* amorphous Ta67Si19Zn14 oxide: ML-r2SCAN+rVV10 (remark: a learned potential made the glass) formation energy -2.89 eV/atom
* amorphous Te47Hf31Nb22 oxide: ML-r2SCAN+rVV10 (remark: a learned potential made the glass) formation energy -2.31 eV/atom
* amorphous indium tin oxide (In0.74Sn0.26O1.63): ML-r2SCAN+rVV10 (remark: a learned potential made the glass) formation energy -1.77 eV/atom
* amorphous B57Al43 oxide: ML-r2SCAN+rVV10 (remark: a learned potential made the glass) formation energy -2.80 eV/atom
* a-HfBaAlOx (Hf:Ba:Al = 44:31:25): ML-r2SCAN+rVV10 (remark: a learned potential made the glass) formation energy -3.49 eV/atom
* a-Hf-Zr-Al-O-N (cation ratio Hf:Zr:Al = 79:12:9, N/(N+O) = 0.19): ML-r2SCAN+rVV10 (remark: a learned potential made the glass) formation energy -3.28 eV/atom
* a-SiN (atomic ratio Si:N = 46:54): ML-r2SCAN (remark: a learned potential made the glass) formation energy -1.05 eV/atom
* amorphous Zr64La26C10 oxide: ML-r2SCAN+rVV10 (remark: a learned potential made the glass) formation energy -3.60 eV/atom